Machine-learning estimates, not calculations

* diamond, nearest-neighbour configuration of one Zn atom in place of a host C atom and one Sn atom in place of a host C atom: surrogate HSE06 binding energy (positive if they attract) (Sn_C(0) + Zn_C(-2) → Sn_C–Zn_C(-2)) -1.1 eV
* bixbyite In2O3, Ca_In-Hf_In pair: ML-HSE06 binding energy of the pair in charge state +1 0.25 eV
* crystalline InGaZnO4, with Ga and Zn ordered in rows, Li_i defect in the first coordination shell of Cd at a site normally held by Zn: ML-predicted HSE06 binding energy (positive if they attract) (between neutral defects) 0.08 eV
* β-Ga2O3, first-neighbour pair formed by Ni at an interstitial site and one Ba atom in place of a host Ga atom: ML-predicted HSE06 binding energy of the complex formed via Ba_Ga(0) + Ni_i(+2) → Ba_Ga–Ni_i(+2) 0.5 eV
* ceria (CeO2) (Fm-3m), single Ni interstitial and a single Cu atom replacing Ce on neighbouring sites: estimated HSE06 energy gain upon Cu_Ce(-1) + Ni_i(+2) → Cu_Ce–Ni_i(+1) 2.03 eV
* HfZrO4 (Pc), La substituting for Zr paired with a Zn atom occupying a Zr site, an ordered alloy: ML-HSE06 binding energy when E_F lies at the host's own trapped hole's level 0.8 eV
* diamond cubic Si, Au_Si-Cl_i complex: ML-estimated HSE06 complex binding energy, Au_Si(0) + Cl_i(+1) → Au_Si–Cl_i(+1) 0.85 eV
* diamond-cubic Ge (Fd-3m), substitutional Se on the Ge site adjacent to one Zn atom in place of a host Ge atom: ML-HSE06 neutral complex dissociation energy 3.11 eV
* 4H-SiC, 1NN complex of the Sn_C substitutional defect with interstitial C: ML-predicted HSE06 binding energy (positive if they attract) (Sn_C(0) + C_i(+1) → Sn_C–C_i(+1)) 1.04 eV
* monoclinic ZrO2 (P21/c), complex of one Ta atom in place of a host Zr atom and the Al_Zr substitutional defect at nearest-neighbour separation: ML-estimated HSE06 binding energy, neutral complex from neutral partners 4 eV
* quartz-type GeO2, Be at a Ge site next to Mg at a Ge site: ML-HSE06 fixed-charge binding energy (q = 0) 2.06 eV
* polar orthorhombic HfO2 (Pca21), Fe_Hf-Re_Hf complex: ML-predicted HSE06 defect-pair binding energy for Fe_Hf(+1) + Re_Hf(+3) → Fe_Hf–Re_Hf(+4) -0.54 eV
* quartz (SiO2) (P3221), complex of iron at a silicon site and sulfur in place of one oxygen atom: surrogate HSE06 energy released by the reaction Fe_Si(+1) + S_O(+1) → Fe_Si–S_O(+2) 2.36 eV
* h-BN (P63/mmc), C on the N site paired with substitutional In on the B sublattice: surrogate HSE06 binding energy when E_F lies at mid-gap 0.41 eV
* wurtzite AlN, Al vacancy paired with a N atom at an interstitial site: ML-predicted HSE06 binding energy (positive if they attract) (Fermi level at the valence band's top) 3.41 eV
* bixbyite Y2O3, In_Y-Mn_i pair: ML-predicted HSE06 binding energy for In_Y(0) + Mn_i(+1) → In_Y–Mn_i(+1) 0.42 eV